| compound | space group | case | method | remark | result |
|---|---|---|---|---|---|
| Ho5As4S | P3m1, trigonal | (11-21) surface plane | ML-r2SCAN | - | surface formation energy 0.86 J/m² |
| Ba2Nb2O7 (barium niobium oxide) | Cmc2_1, orthorhombic | O-site N (N_O) | ML-HSE06 | further charges may be stable | (−/0) level relative to the valence band maximum 1.86 eV |